Cs3BaZnS5 (P-6, no. 174); ML-HSE; high-frequency dielectric constant ε_∞: 3.60
CaSc10O16 (R3m, no. 160); ML-r²SCAN; ε_∞ (r2SCAN): 4.06